Properties predicted by machine learning for possibly hypothetical materials.

Calculations on SnSe2 monolayer supported on TiN(100) with ML-r²SCAN+rVV10 with HSE06 band edges (remark: this method failed a lab check) yield a ΦBn of 0.01 eV. Calculations on MoSSe monolayer (S side down) supported on V(110) with ML-r²SCAN+rVV10 with HSE06 band edges (remark: this method failed a lab check) yield a ΦBn of 0.77 eV.